Predictions of a model fitted to DFT for real and hypothetical materials (not calculations).

At the ML-r2SCAN meta-GGA level, amorphous La20.2Si11.6Y8.3Al1.2O40.5N18.2 (remark: a learned potential made the glass) shows a predicted E_gap (incl. tail states) of 2.94 eV.

At the ML-r²SCAN+D3 level, amorphous Se-S-As (24 at.% S and 14 at.% As, balance Se) (remark: a learned potential made the glass) shows a predicted energy gap excluding band tails of 1.77 eV.

At the ML-r2SCAN meta-GGA level, amorphous S93Sc7 oxynitride with 11% N (remark: a learned potential made the glass) shows a predicted E_gap (incl. tail states) of 3.45 eV.

At the ML-HSE06 hybrid DFT level, amorphous silicon magnesium lanthanum oxide (Si0.63Mg0.32La0.05O1.655) (remark: a learned potential made the glass) shows a predicted E_gap (incl. tail states) of 5.56 eV.

At the ML-HSE06 hybrid DFT level, amorphous Ti21.7Si12.2O62.8N3.3 (remark: a learned potential made the glass) shows a predicted E_gap (incl. tail states) of 3.70 eV.

At the ML-HSE06 hybrid DFT level, amorphous Se-Ge-Si-Te (34 at.% Ge, 10 at.% Si and 10 at.% Te, balance Se) (remark: a learned potential made the glass) shows a predicted energy gap excluding band tails of 1.92 eV.

According to ML-r²SCAN+D3, amorphous As34Sb22Sc11Te33 (remark: a learned potential made the glass) has a predicted energy gap excluding band tails of 1.18 eV.

At the ML-r²SCAN+D3 level, amorphous Ge44Ga9Te34Se13 (remark: a learned potential made the glass) shows a predicted energy gap excluding band tails of 1.13 eV.